Surrogate-model predictions for known or invented materials (not calculations).

At the ML-r2SCAN level, ScTi₄Ir₅ [P4/mmm] shows a predicted VBM–CBM gap of 0.00 eV. At the ML-r2SCAN level, BaMg₄ZnN₄ [P3̄1m] shows a predicted VBM–CBM gap of 1.45 eV.